Estimates, from a fitted model

Table. ML-estimated hardness H [GPa].
Fe0.6Cr1.4TiB4 (No. 71) 22
N1 Rb3 (No. 193) 0.60
Ni1 Pb1 2.6
C3 Hf4 Sn1 5.7
B2 C2 Os1 25
Sc0.83Yb0.17BO3 9
ZrBPt 13
Nb0.53Mn2.47 (No. 194) 7.7
YZnCoPd 5.0
Hf0.54Ti0.46Si 15
HfCu0.8Ag0.2SiAs 5.8
Ba1 Ga2 S6 Sn1 3.8
Dy3Ti4B3Ir9Ru 11
Ti2.2Ge1.8 10
Ti0.9Hf0.1C 29
Ta0.9Re0.1 4.2
Ni5 Si2 7.4
Au2 Si2 Y1 4.0
Co1.59Cr0.41FeGe 6.1
As1 Ni1 Pt1 3.0
Ag2C2O3 2.0
Cr1 Ge2 Pd5 Si2 4.2
Cu0.05As1.71P0.19Te2.9 1.2
Ta2 Ti1 3.6